Surrogate-model predictions for known or invented materials (not first-principles results)

Formula	Symmetry	Theory	Direct absorption edge (α = 1 μm⁻¹) [eV]
Rb2Zr3OF12	R-3m	ML-r²SCAN shifted to the HSE06 gap	7.82
NaAuHfO3 (sodium gold hafnium oxide)	P21/m	ML-r²SCAN shifted to the HSE06 gap	3.40
Si12H10Li3I3N6	P-1	ML-r²SCAN+rVV10 shifted to the HSE06 gap	3.11
Cd30TiSe32 (cadmium titanium selenide)	P-43m	ML-r²SCAN+rVV10 shifted to the HSE06 gap	1.61
BaSr2Np4As2S18	P-1	ML-r²SCAN+rVV10 shifted to the HSE06 gap	2.11
KZnPO4	P-1	ML-r²SCAN shifted to the HSE06 gap	6.82
Ca3In4O9 (calcium indium oxide)	C2/m	ML-r²SCAN+rVV10 shifted to the HSE06 gap	3.91
CsTe (cesium telluride)	P21/c	ML-r²SCAN+rVV10 shifted to the HSE06 gap	2.02